1. RbO (001)/monoclinic MoO$_{2}$ (100) interface, coincidence cell 2: ML-r2SCAN+rVV10 (remark: this method failed a lab check) work of separation 0.6 J/m²
2. PaIr$_{3}$ (110)/tetragonal BaTiO$_{3}$ (100) interface, coincidence cell 2: ML-r2SCAN+rVV10 (remark: this method failed a lab check) work of separation 2.6 J/m²
3. SnSe$_{2}$ (0001)/ZrSe$_{2}$ (0001) interface: ML-r2SCAN+rVV10 (remark: this method failed a lab check) work of separation 0.3 J/m²
4. Li (110)/rhombohedral Nb$_{3}$Te$_{4}$ (01-12) interface: ML-r2SCAN+rVV10 (remark: this method failed a lab check) work of separation 1.5 J/m²
5. InVO$_{4}$ (010)/Nd$_{2}$O$_{3}$ (0001) interface, coincidence cell 4: ML-r2SCAN+rVV10 (remark: this method failed a lab check) work of separation 1.4 J/m²
6. Nb$_{3}$Ge (110)/LiO (10-12) interface, coincidence cell 3: ML-r2SCAN+rVV10 (remark: this method failed a lab check) work of separation 6.7 J/m²
7. ZnSnP$_{2}$ (110)/SiO$_{2}$ (100) (P4$_{1}$2$_{1}$2) interface: ML-r2SCAN+rVV10 (remark: this method failed a lab check) work of separation 1.8 J/m²
8. Pd$_{7}$Se$_{4}$ (010)/TiAl$_{3}$ (112) interface: ML-r2SCAN+rVV10 (remark: this method failed a lab check) work of separation 3.1 J/m²
9. Tb$_{2}$O$_{2}$Te (101)/RbI (100) interface: ML-r2SCAN+rVV10 (remark: this method failed a lab check) work of separation 0.5 J/m²
10. β-Co (111)/Cu$_{3}$AsS$_{4}$ (110) interface: ML-r2SCAN+rVV10 (remark: this method failed a lab check) work of separation 2.0 J/m²
11. CuSbS$_{2}$ (100)/K$_{2}$PdCl$_{4}$ (001) interface: ML-r2SCAN+rVV10 (remark: this method failed a lab check) work of separation 0.3 J/m²
12. BaS (100)/NaBiO$_{3}$ (0001) interface: ML-r2SCAN+rVV10 (remark: this method failed a lab check) work of separation 0.6 J/m²